Within ML-HSE, Ag2 Cd1 O7 P2 [P-1, No. 2] is found to have an electronic contribution to the dielectric constant of 3.07.
Ag2 Ge1 Rh5 [Immm, No. 71] was studied in ML-r²SCAN, where its ΔEf equals -0.02 eV/atom.